Approximate values from a learned model (not first-principles results).

Q: What does ML-DFT (r2SCAN) give for PtAuZn2 (I4/mmm)?
A: The plasma frequency is 7.84 eV.

Task: estimate the ML-r²SCAN+rVV10 result for CaS (100) [Fm-3m] on Sc2S3 (001) [Fddd], lattice match 2 (remark: this method failed a lab check).
Answer: work of separation 0.76 J/m²

Q: What does ML-r²SCAN+rVV10 give for GaO2H (100) [Pnma] on Li3N (10-10) [P6/mmm] (remark: this method failed a lab check)?
A: The work of separation is 0.96 J/m².

Q: What does ML-DD-RSH-CAM give for the oxygen vacancy (V_O) in Sr11Al14O32 (C2) (remark: further charges may be stable)?
A: The transition level above valence band (+1/0) is 4.73 eV.

Task: estimate the ML-r²SCAN+rVV10 with HSE06 band edges result for the NiAl (110)/K-terminated KMgF3 (001) interface.
Answer: electron barrier 4.36 eV

Task: estimate the ML-r²SCAN with hybrid band edges result for the Si0.7La0.3O1.13N0.48/GaN heterojunction (remark: a learned potential made the glass; this method failed a lab check).
Answer: electron barrier 2.59 eV

Task: estimate the ML model of the study of adsorption in HSE06+D4 (starting from r²SCAN's structures) result for the (11-21) face of Nd3Rh2Cd3 (P-62m).
Answer: adsorption energy of O by HSE06+D4 -1.79 eV

Task: estimate the ML model of a learned potential result for amorphous Ge20Si14S35Se31.
Answer: density 2.91 g/cm³

Q: What does ML-r²SCAN+rVV10 give for the (11-23) face of In3AsS3 (R3m)?
A: The ionization potential is 5.75 eV.

Q: What does ML-DFT-PBEsol give for the (10-1) face of La5Pd5Ag2 (C2/m)?
A: The surface energy is 0.93 J/m2.

Q: What does ML-RPBE give for the (01-15) face of Al4CoGe2 (R-3m)?
A: The adsorption energy of N by RPBE is -0.24 eV.

Task: estimate the ML-DFT (r2SCAN) result for Ba4Ge2PN7 (P-1).
Answer: hole mass 2.06 m_e

Task: estimate the ML-r²SCAN+D3 result for a-Ge19Si7Te52Se22 (remark: a learned potential made the glass).
Answer: formation energy -0.03 eV/atom

Q: What does an ML model of a dielectric-dependent hybrid with spin–orbit coupling give for β-Al1.25In0.5Ga0.25O3/β-Al0.25In0.25Ga1.5O3, pseudomorphic on β-Ga2O3(010) (remark: this method failed a lab check)?
A: The electron barrier from the first layer into the second is -0.41 eV.

Q: What does ML-DFT (r2SCAN) give for a neutral O vacancy in CaPb4(PO4)6 (R-3) (O-rich)?
A: The formation energy is 2.15 eV.

Task: estimate the ML model of a dielectric-dependent hybrid with spin–orbit coupling result for AgNbO3/KTa0.25Nb0.75O3, pseudomorphic on Ba0.5Pb0.5TiO3(001) (remark: this method failed a lab check).
Answer: hole barrier from the first layer into the second 0.73 eV